# Output of a DFT surrogate (not calculations)

Crystal, Space group, Case, Functional, Result
hexagonal Zr4GaC2As, P-6m2, -, ML-r2SCAN, volume-normalized absorption cross section of a small nanosphere in water (700–1350 nm) 6.46 μm²/μm³
Ba5CaGa4, P63/mmc, -, ML-r2SCAN, reflectivity (450 nm) 49.5 %
NiScAlS4, P2/c, -, ML-r2SCAN+rVV10, estimated rate of change of the minimum vertical gap with the natural logarithm of volume 1.33 eV
hexagonal Cr(WO3)3, P63, at T = 300 K, ML-r2SCAN, median mean free path of heat-carrying phonons 101 nm
triclinic C20H44Li2N4, P-1, -, ML-r2SCAN+rVV10, constant-volume specific heat capacity at 298 K 1.50 J/(g K)
orthorhombic Li2CoTeO4, Imma, -, ML-r2SCAN+U, estimated direct gap Eg^dir 2.23 eV
monoclinic Ra3SrSn2At16, C2/m, -, ML-r2SCAN+rVV10 shifted to the HSE06 gap, birefringence at a wavelength of 589 nm 0.232
tetragonal NiRu2Al3, P4/mmm, -, ML-r2SCAN, DOS(EF) 0.501 per eV per atom
triclinic SrP9H11NO4, P-1, -, ML-r2SCAN, r²SCAN energy gap without spin-orbit interaction 2.28 eV
monoclinic Tl4CeTe4, C2/m, -, ML-r2SCAN+rVV10, E(VB) − E(VB−1) in the spin channel of the valence-band maximum 0.123 eV
La3Au8, Immm, -, ML-r2SCAN, hyperbolic window width 0.000 eV
tetragonal Sr2Au4Ga3Pd, P-4m2, -, ML-r2SCAN, figure of merit ρλ along the optimal transport axis 11.7 ×10⁻¹⁶ Ω m²
tetragonal Hf4Ru5Sn, P4/mmm, -, ML-r2SCAN, reflectivity (633 nm) 49.6 %
tetragonal Ca7Ni8C8, P-4m2, -, ML-r2SCAN, E(lowest non-FM order) − E(FM) 0 meV per magnetic atom
trigonal MnPdLuO6, P-31c, -, ML-r2SCAN+U shifted to the HSE06 gap, real part of the refractive index at 589 nm with the electric field perpendicular to c 3.10
triclinic KGa10Ag3Te17, P-1, -, ML-r2SCAN+rVV10, ρ_calc 5.49 g cm⁻³